Ti3Sn7O20 (space group Cmmm), N on O's site, in the growth that favours it most by ML-r2SCAN with HSE06 band edges (remark: further charges may be stable) -> formation energy with Fermi level at valence band top (charge -1) 4.76 eV